Estimates for ideal, clean interfaces

[surrogate r2SCAN+rVV10] YNi2(111) grown on Pb(100): work of separation = 2.26 J/m²
[surrogate r2SCAN+rVV10] Fm-3m Co(100) on R-3m Sb2Te2Se(0001) (remark: this method failed a lab check: work of separation): work of separation = 1.84 J/m²
[surrogate r2SCAN+rVV10] P4/mmm MnPt(110) on R-3m RbYS2(0001) (remark: this method failed a lab check: work of separation): work of separation = 0.36 J/m²
[surrogate r2SCAN+rVV10] Y3Ge4(001) grown on MgAu(100): work of separation = 2.03 J/m²